ML-r2SCAN+rVV10 with HSE06 band edges gives P6/mmm LaZn5(0001) on P-3m1 CaI2(0001) (remark: this method failed a lab check) an E_c − E_F at the interface of 1.00 eV.